- Sr2IrYRh (space group P4/mmm): ML-r2SCAN B/G 2.23